Formula	Space group	Case	Theory	Remark	Result
ZnBeF4	I41/amd	-	ML-HSE06	-	estimated VBM–CBM gap 7.89 eV
LuTaO4	No. 13	manganese interstitial	an ML model of the study of a defect (r2SCAN, against HSE06's band edges)	further charges may be stable	defect formation enthalpy at mid-gap EF under the growth conditions most favourable to the defect 1.65 eV
Os4NiAl6Ge	No. 3	-	ML-r2SCAN	-	estimated VBM–CBM gap 0.14 eV
Re3Be on amorphous ZrO2	-	-	ML-r2SCAN	a learned potential made the glass	W_sep (unrelaxed) 3.07 J m⁻²
ZrMnAs	No. 62	neutral vacancy on the arsenic sublattice, As-rich chemical potentials	ML-r2SCAN	-	ΔEf 3.95 eV
Pm-3m K3AuO(110) on I-42d CdSnAs2(110)	-	-	ML-r2SCAN+rVV10	this method failed a lab check	interface separation energy 0.58 J m⁻²
LiCaIrH6	No. 10	-	ML-HSE06	-	high-frequency dielectric constant ε∞ 3.90
a-Zr0.6Ga0.4O1.8 on GaN	-	-	ML-r2SCAN with hybrid band edges	a learned potential made the glass; this method failed a lab check	conduction band offset (insulator minus the semiconductor) 1.40 eV
junction between In0.5Al0.375Ga0.125As and In0.1875Al0.8125As0.875P0.125, strained to InP (001)	-	-	ML-HSE06 + SOC	this method failed a lab check	VBO (first layer relative to the second layer) 0.15 eV
junction between InP and AlAs0.8125P0.125Sb0.0625, strained to Si0.75Ge0.25 (001)	-	-	ML-HSE06 + SOC	this method failed a lab check	VBO (first layer relative to the second layer) 0.12 eV
Ra5Sb3H	No. 193	-	ML-r2SCAN+rVV10	-	electron band mass 0.59 m_e
SrPd4In8	No. 139	-	ML-r2SCAN	-	estimated VBM–CBM gap 0.00 eV
junction between GaAs0.5P0.4375Sb0.0625 and In0.125Ga0.875As0.5Sb0.5, strained to AlP0.6875Sb0.3125 (001)	-	-	ML-HSE06 + SOC	this method failed a lab check	VBO (first layer relative to the second layer) -0.64 eV
P-4m2 AlInP2(100) [zincblende (110)] on R-3m KNdS2(10-14)	-	-	ML-r2SCAN+rVV10 with HSE06 band edges	4f levels left out	VBO (film relative to the substrate) 1.13 eV
amorphous Ho2O3 on GaAs	-	-	ML-r2SCAN with hybrid band edges	a learned potential made the glass; this method failed a lab check; 4f levels left out	conduction band offset (insulator minus the semiconductor) 1.68 eV
Y2ZrIn2	No. 15	-	ML-r2SCAN	-	estimated VBM–CBM gap 0.00 eV
non-crystalline HfO2-Ta2O5-SiO2 (26 mol% SiO2 and 18.3 mol% Ta2O5, balance HfO2)	-	-	ML-r2SCAN with HSE06's shift	a learned potential made the glass; this method failed a lab check	estimated optical band gap (Tauc) 5.06 eV
CoZn6	No. 225	-	ML-r2SCAN	-	estimated VBM–CBM gap 0.00 eV
MgZnBeS3	No. 9	-	ML-r2SCAN	-	high-frequency dielectric constant ε∞ 4.70
non-crystalline S55Sb27Se18	-	-	ML-r2SCAN+rVV10	a learned potential made the glass	formation energy per atom -0.07 eV atom⁻¹
Hg2H8ONCl	P-1	-	ML-r2SCAN+rVV10	without LO-TO splitting	top zone-centre optical mode 3670 cm^-1
NiSnTe4	No. 10	-	ML-r2SCAN+rVV10	-	estimated VBM–CBM gap 0.00 eV
BiTaSe4	No. 88	(112) surface, from the bulk band edges	ML-r2SCAN	-	ionisation energy 5.71 eV
Sm3Au3Bi4	No. 220	-	ML-r2SCAN, quasi-harmonic to first order	-	r²SCAN orientation-averaged coefficient of linear thermal expansion at 300 K 14.6 ×10⁻⁶ K⁻¹